A fitted model's guesses:

[ML-r2SCAN+rVV10] GaSb(111)A [F-43m]/GaSe(0001) [P-6m2] interface (remark: this method failed a lab check): work of separation W_sep = 0.28 J/m2
[ML-r2SCAN+rVV10] CdSe(110) [F-43m]/La2O2S(0001) [P-3m1] interface, lattice match 3 (remark: this method failed a lab check): work of separation W_sep = 0.51 J/m2
[ML-r2SCAN+rVV10] Fm-3m Pt(111) on R-3m YOF(0001) (remark: this method failed a lab check): work of separation W_sep = 0.52 J/m2
[ML-r2SCAN+rVV10] Ni3Sn4(001) [C2/m]/Au(111) [Fm-3m] interface, lattice match 2 (remark: this method failed a lab check): work of separation W_sep = 2.07 J/m2
[ML-r2SCAN+rVV10] BN(110) [F-43m]/Ba3MgNb2O9(11-20) [P-3m1] interface (remark: this method failed a lab check): work of separation W_sep = 1.29 J/m2
[ML-r2SCAN+rVV10] SnSe2(0001) [P-3m1]/AlGa3N4(010) [Cm] [wurtzite (11-20)] interface (remark: this method failed a lab check): work of separation W_sep = 0.42 J/m2
[ML-r2SCAN+rVV10] Au(111) [Fm-3m]/K2PtS2(013) [Immm] interface, lattice match 2 (remark: this method failed a lab check): work of separation W_sep = 0.82 J/m2
[ML-r2SCAN+rVV10] Ni(110) [Fm-3m]/Ni(111) [Fm-3m] interface (remark: this method failed a lab check): work of separation W_sep = 4.68 J/m2
[ML-r2SCAN+rVV10] I-42m Cu2HgGeS4(001) on P4/nmm NdOBr(001) (remark: this method failed a lab check): work of separation W_sep = 0.37 J/m2
[ML-r2SCAN+rVV10] Bi2Se3(0001) [R-3m]/As2Se3(010) [P21/c] interface (remark: this method failed a lab check): work of separation W_sep = 0.27 J/m2
[ML-r2SCAN+rVV10] Fm-3m SrTe(100) on C2/m Sc2Si2O7(010) (remark: this method failed a lab check): work of separation W_sep = 0.88 J/m2
[ML-r2SCAN+rVV10] NdTe(100) [Fm-3m]/Ho2O3(110) [Ia-3] interface (remark: this method failed a lab check): work of separation W_sep = 0.88 J/m2